Estimates only: a machine-learned model predicted what each named method would give, and no value below is a calculation or measurement. Some random noise has been added.

The ML-r2SCAN+rVV10 prediction for the relaxed work of separation of an interface holding 11.3 atoms/nm² of F between Fe(110) and Co2Si-type Ni2Si(210) (remark: this method has passed no lab check, and failed one on pairs that react) is 0.76 J/m2.
ML-r2SCAN | Zr(0001) on Ti-ended TiB2(0001) (aluminium diboride structure) with 0.58 ML of Cr between them (remark: not checked against measurements) | work of adhesion (energy per area to part the interface into relaxed surfaces, leaving the impurity where the energy is lower) | about 4.28 J/m2
The table lists the ML-r2SCAN relaxed interfacial work of separation for W(110)/C-ended ζ-Fe2N-type W2C(110) with 6.3e14 atoms/cm² of B between film and substrate (remark: not checked against measurements) as about 3.5 J/m2.
For La(111) on B-ended Ta2B(001) (CuAl2 structure) with 5.2 atoms/nm² of Cl trapped beneath the film (remark: not checked against measurements), we find the ML-r2SCAN relaxed work of separation (cost per unit area of detaching the film, with the impurity on the more favourable face) to be 1.6 J/m².
